Properties predicted by machine learning for known or invented materials

We ran ML-r2SCAN+rVV10 with HSE06 band edges on PbF2(111) covered by CdTe(110) and found that its hole barrier from the film into the substrate is 2.57 eV.

We ran ML-r2SCAN+rVV10 on amorphous Ti43Zr31B26 oxide (remark: a learned potential made the glass) and found that its formation energy per atom (E_form) is -3.22 eV atom⁻¹.

When amorphous Hf45Ni41Nb14 oxide is calculated with ML-r2SCAN+rVV10 (remark: a learned potential made the glass), the density ρ is 7.68 g/cc.

When Ga3TePS in Cc is calculated with ML-r2SCAN+rVV10, the bulk modulus is 50.4 GPa.

When an AlxIn1−xN (x = 0.5625)/InxAl1−xN (x = 0.0625) heterostructure, coherently strained to (10−10)-oriented In0.25Ga0.75N is calculated with ML-HSE06 + SOC (remark: this method failed a lab check), the hole barrier from the first layer into the second layer is 0.30 eV.

We ran ML-LDA on ScPd15B8 in Cm and found that its predicted band gap is 0.00 eV.

We ran ML-r2SCAN with hybrid band edges on the amorphous Nd0.6Hf0.4O1.7/1L-WSe2 insulator-semiconductor interface (remark: a learned potential made the glass; this method failed a lab check; 4f levels left out) and found that its electron barrier from the semiconductor into the insulator is 2.68 eV.

When Mg4TeSe2S in C2/m is calculated with ML-r2SCAN and r2SCAN+rVV10, the total (electronic + ionic) dielectric constant is 17.2.

We ran an ML model of a dielectric-dependent hybrid + SOC on SrGeO3/K0.5Ag0.5TaO3 on PbSnO3(001) (remark: this method failed a lab check) and found that its electron barrier from the first layer into the second layer is 1.40 eV.

We ran ML-HSE06 on Ni2RuIr6 in P-1 and found that its predicted band gap is 0.00 eV.

We ran ML-r²SCAN on a neutral vacancy on the Ge sublattice (V_Ge) in Y3CrAl3Ge2 in P-62m (in the germanium-rich limit) and found that its energy of formation is 2.60 eV.

We ran ML-r2SCAN+rVV10 on Pm-3m MgPd(100) on R-3 Ba2BiSbO6(01-12), fit 3 (remark: this method failed a lab check) and found that its work of separation is 1.28 J m-2.

When non-crystalline silicon-boron (43 at.% Si and 57 at.% B, density 2.351 g/cm³) is calculated with ML-r2SCAN+rVV10 (remark: a learned potential made the glass), the Young's modulus E is 172 GPa.

When ZrTe(10-11) on top of Sb2Te2Se(0001) is calculated with ML-r2SCAN+rVV10 (remark: this method failed a lab check), the work of separation is 1.31 J m-2.

When a Pt(110) contact on BaPdS2(110) is calculated with ML-r2SCAN+rVV10 with HSE06 band edges (remark: this method failed a lab check), the n-type Schottky barrier height is 0.10 eV.

We ran ML-HSE06 + SOC on an InxGa1−xAs (x = 0.3125)/In0.4375Ga0.5625As0.75Sb0.25 heterostructure, coherently strained to (001)-oriented GaAs (remark: this method failed a lab check) and found that its hole barrier from the first layer into the second layer is -0.42 eV.

We ran ML-G0W0 with spin-orbit coupling on Al6AsSb5 in P4/mmm and found that its predicted band gap is 0.52 eV.

We ran ML-r2SCAN+rVV10 on ScF3(100) on top of KInTe2(110) (remark: this method failed a lab check) and found that its work of separation is 0.23 J m-2.

When DyRuSi in Pnma is calculated with ML-r²SCAN (remark: 4f levels left out), the predicted band gap is 0.00 eV.

We ran ML-r²SCAN on YTi2V2TeC3N in P3m1 and found that its shear modulus μ is 121 GPa.

When Nd3Ga in Pm-3m is calculated with ML-r²SCAN, the Drude plasma energy ħΩ_p is 3.98 eV.

We ran ML-r²SCAN on an isolated Rh impurity in A15 W and found that its solution energy referenced to the solute's elemental chemical potential is -0.01 eV.

We ran ML-r2SCAN+rVV10 with HSE06 band edges on a substitutional Li impurity at the Cu site (Li_Cu) in Cu2GaBS4 in I-42m (remark: further charges may be stable) and found that its acceptor level (0/-1) above Ev is 2.09 eV.

We ran ML-r²SCAN on TaSi2 on Ga2AsP(110) and found that its interfacial energy σ is 1.52 J m-2.